| Formula | Space group | System | Functional | Remark | Result |
|---|---|---|---|---|---|
| Al3 Co1 O12 Y4 | P1̄ | - | ML-r²SCAN+U | - | mean electron effective mass 4.4 m_e |
| a-Si–Ta–O–N (24.1 at.% Si, 8.5 at.% Ta, 63.4 at.% O and 4 at.% N) | - | - | ML-r2SCAN | a learned potential made the glass | formation energy -2.77 eV/atom |
| Ca1 Na2 O2 | P3̄m1 | - | ML-r²SCAN+rVV10 | - | bulk modulus 74 GPa |
| P4₂/mnm TiO₂ (110)/P6₃/mmc LiNbO₂ (0001) heterojunction | - | - | ML-r²SCAN+rVV10 with HSE06 band edges | - | valence offset (film less substrate) -2.95 eV |
| a-Si–Hf–O–N (33.4 at.% Si, 4.1 at.% Hf, 37.5 at.% O and 25 at.% N) | - | - | ML-r2SCAN | a learned potential made the glass | formation energy -2.10 eV/atom |
| Au1 La1 | Cmcm | (1 0 1) slab | ML-r2SCAN | - | work function 2.92 eV |
| C16H17N3O2 | P-1 | - | ML-r²SCAN+rVV10 | without LO-TO splitting | highest zone-center phonon frequency 3222 cm-1 |
| B6 Cr3 Ni1 | Amm2 | (1 3 1) slab | ML-RPBE | - | adsorption energy of S by RPBE -1.46 eV |